* CsF<sub>8</sub>Re in #129: ML-DFT (r2SCAN) (remark: without LO-TO splitting) highest optical phonon frequency at Γ 741 cm^-1
* O<sub>11</sub>P<sub>2</sub>SrTa<sub>2</sub> in #166: ML-r2SCANh (remark: without LO-TO splitting) highest optical phonon frequency at Γ 1205 cm^-1
* NdGaO3 in Pnma: ML-DFT (r2SCAN) (remark: without LO-TO splitting) highest optical phonon frequency at Γ 691 cm^-1
* K2Mo3Se4 in Pm-3m: ML-r2SCAN+rVV10 (remark: without LO-TO splitting) highest optical phonon frequency at Γ 306 cm^-1
* Ca<sub>4</sub>N<sub>8</sub>Ta<sub>3</sub>Ti in #166: ML-DFT (r2SCAN) (remark: without LO-TO splitting) highest optical phonon frequency at Γ 666 cm^-1
* Al<sub>2</sub>FeGaMg<sub>2</sub>O<sub>8</sub> in #17: ML-r2SCAN+U (remark: without LO-TO splitting) highest optical phonon frequency at Γ 765 cm^-1
* CuRuO5 in P2/m: ML-r2SCAN+U (remark: without LO-TO splitting) highest optical phonon frequency at Γ 930 cm^-1
* La<sub>12</sub>O<sub>20</sub>Si in #197: ML-DFT (r2SCAN) (remark: without LO-TO splitting) highest optical phonon frequency at Γ 780 cm^-1
* KMgO<sub>10</sub>ReZn<sub>5</sub> in #63: ML-r2SCANh (remark: without LO-TO splitting) highest optical phonon frequency at Γ 831 cm^-1
* I<sub>2</sub>La in #74: ML-DFT (r2SCAN) (remark: without LO-TO splitting) highest optical phonon frequency at Γ 142 cm^-1
* ordered MnTe<sub>0.75</sub>S<sub>0.25</sub> in #160: ML-r2SCAN+rVV10 (remark: without LO-TO splitting) highest optical phonon frequency at Γ 307 cm^-1
* BiO<sub>3</sub>Sr in #12: ML-DFT (r2SCAN) (remark: without LO-TO splitting) highest optical phonon frequency at Γ 550 cm^-1
* EuSc(BO3)2 in R-3: ML-DFT (r2SCAN) (remark: without LO-TO splitting) highest optical phonon frequency at Γ 1227 cm^-1
* O<sub>41</sub>P<sub>24</sub>V<sub>2</sub> in #16: ML-DFT (r2SCAN) (remark: without LO-TO splitting) highest optical phonon frequency at Γ 1221 cm^-1
* B<sub>5</sub>O<sub>10</sub>SrTm in #72: ML-DFT (r2SCAN) (remark: without LO-TO splitting) highest optical phonon frequency at Γ 1475 cm^-1
* RaLa3V3Ni2O9 in R-3m: ML-r2SCAN+U (remark: without LO-TO splitting) highest optical phonon frequency at Γ 656 cm^-1
* CrNiP in #62: ML-DFT (r2SCAN) (remark: without LO-TO splitting) highest optical phonon frequency at Γ 411 cm^-1
* CaZn2Te3 in Cc: ML-r2SCAN+rVV10 (remark: without LO-TO splitting) highest optical phonon frequency at Γ 215 cm^-1
* Al<sub>2</sub>Ga<sub>2</sub>O<sub>3</sub>Se<sub>3</sub> in #9: ML-DFT (r2SCAN) (remark: without LO-TO splitting) highest optical phonon frequency at Γ 806 cm^-1
* GdO<sub>6</sub>SbSn in #2: ML-r2SCAN+U (remark: without LO-TO splitting) highest optical phonon frequency at Γ 733 cm^-1
* Al<sub>4</sub>In<sub>2</sub>S<sub>9</sub> in #12: ML-r2SCAN+rVV10 (remark: without LO-TO splitting) highest optical phonon frequency at Γ 510 cm^-1
* DyFeGe<sub>5</sub>KMn<sub>5</sub> in #1: ML-DFT (r2SCAN) (remark: without LO-TO splitting) highest optical phonon frequency at Γ 278 cm^-1
* BaIn<sub>2</sub>Mg<sub>2</sub> in #139: ML-DFT (r2SCAN) (remark: without LO-TO splitting) highest optical phonon frequency at Γ 218 cm^-1
* AlCoGaRu in #216: ML-DFT (r2SCAN) (remark: without LO-TO splitting) highest optical phonon frequency at Γ 328 cm^-1
* Al<sub>2</sub>Cu<sub>2</sub>MgO<sub>11</sub>Si<sub>2</sub> in #166: ML-DFT (r2SCAN) (remark: without LO-TO splitting) highest optical phonon frequency at Γ 981 cm^-1
* I<sub>6</sub>VZr in #162: ML-r2SCAN+U+rVV10 (remark: without LO-TO splitting) highest optical phonon frequency at Γ 220 cm^-1
* AgCaSb in #62: ML-r2SCAN+rVV10 (remark: without LO-TO splitting) highest optical phonon frequency at Γ 203 cm^-1
* F<sub>6</sub>Ge<sub>2</sub>Zn in #147: ML-DFT (r2SCAN) (remark: without LO-TO splitting) highest optical phonon frequency at Γ 542 cm^-1
* CuLiO<sub>6</sub>Sn<sub>4</sub> in #63: ML-DFT (r2SCAN) (remark: without LO-TO splitting) highest optical phonon frequency at Γ 681 cm^-1
* Cr<sub>2</sub>FeOS<sub>3</sub> in #8: ML-r2SCAN+U (remark: without LO-TO splitting) highest optical phonon frequency at Γ 525 cm^-1
* AsC<sub>2</sub>Ho<sub>4</sub> in #63: ML-DFT (r2SCAN) (remark: without LO-TO splitting) highest optical phonon frequency at Γ 493 cm^-1
* CdP in #74: ML-DFT (r2SCAN) (remark: without LO-TO splitting) highest optical phonon frequency at Γ 425 cm^-1